Surrogate-model predictions

surrogate r2SCAN+rVV10 predicts that P63/mmc copper scandium oxide (11-20) with a P4/nmm strontium hydride chloride (001) overlayer has a work of separation of 0.4 J/m².
surrogate r2SCAN+rVV10 predicts that Fm-3m protactinium nitride (111) with a Pbcn dimolybdenum carbide (101) overlayer has a work of separation of 4.3 J/m².
surrogate r2SCAN+rVV10 predicts that P63/mmc strontium(10-11) with a Pm-3m LuPd(100) overlayer has a work of separation of 1.9 J/m².
surrogate r2SCAN+rVV10 gives R-3m thorium(IV) nitride (0001) with a Fm-3m palladium(110) overlayer (remark: this method failed a lab check: work of separation) a work of separation of 2.2 J/m².